| Formula | Space group | System | Method | Remark | Transition level above valence band (0/-1) [eV] |
|---|---|---|---|---|---|
| Cd2GeSiP4 | I-4, #82 | substitutional carbon impurity at the phosphorus site | ML-r2SCAN with HSE06 band edges | further charges may be stable | 0.08 |